Surrogate-model predictions

Within ML-r2SCAN+rVV10, the orthorhombic TaIrTe4 (001)/tetragonal TiAl3 (101) interface is found to have an ideal work of separation of 1.07 J/m². Within ML-r2SCAN+rVV10, the hexagonal Pd2Si (0001)/rhombohedral Y2C (0001) interface is found to have an ideal work of separation of 3.68 J/m². Within ML-r2SCAN+rVV10, Y (0001)/β-silicon nitride-type Si3N4 (10−10) (remark: this method failed its lab check) is found to have an ideal work of separation of 3.01 J/m². the tetragonal TaO2 (110)/trigonal Co2AlSi2 (0001) interface was studied in ML-r2SCAN+rVV10, where its ideal work of separation equals 1.6 J/m². Within ML-r2SCAN+rVV10, the hexagonal TaB2 (10-11)/hexagonal TiB2 (10-11) interface is found to have an ideal work of separation of 5.51 J/m². Fm-3m Rb2O(110) on P212121 BeO2H2(001) was studied in ML-r2SCAN+rVV10, where its ideal work of separation equals 1.33 J/m². Within ML-r2SCAN+rVV10, the hexagonal Co (0001)/hexagonal Zr (10-11) interface is found to have an ideal work of separation of 4.33 J/m². Fm-3m Co2MnSi(110) on Fm-3m CaSe(100) was studied in ML-r2SCAN+rVV10 (remark: this method failed a lab check: work of separation), where its ideal work of separation equals 0.85 J/m². P63/mmc Ru(0001) on P4/ncc Sr3SiO5(101) was studied in ML-r2SCAN+rVV10 (remark: this method failed a lab check: work of separation), where its ideal work of separation equals 1.61 J/m². Within ML-r2SCAN+rVV10, the trigonal Sc2C (01-11)/orthorhombic Cu3Al (021) interface is found to have an ideal work of separation of 2.49 J/m². the hexagonal WC (10-10)/orthorhombic PdS2 (001) interface was studied in ML-r2SCAN+rVV10 (remark: this method failed a lab check: work of separation), where its ideal work of separation equals 0.83 J/m². the cubic Al (110)/cubic YPt3 (100) interface was studied in ML-r2SCAN+rVV10, where its ideal work of separation equals 4.6 J/m². Within ML-r2SCAN+rVV10, the orthorhombic Ag3Sn (001)/monoclinic In2Ge2O7 (111) interface (remark: this method failed a lab check: work of separation) is found to have an ideal work of separation of 1.01 J/m². the tetragonal TiAl (101)/cubic AlAs (100) interface was studied in ML-r2SCAN+rVV10 (remark: this method failed a lab check: work of separation), where its ideal work of separation equals 2.23 J/m². Within ML-r2SCAN+rVV10, the tetragonal Ba2ZrO4 (001)/tetragonal MgSiAs2 (101) interface is found to have an ideal work of separation of 0.71 J/m². Within ML-r2SCAN+rVV10, the rhombohedral PtCoO2 (01-12)/tetragonal V3B2 (110) interface is found to have an ideal work of separation of 4.64 J/m².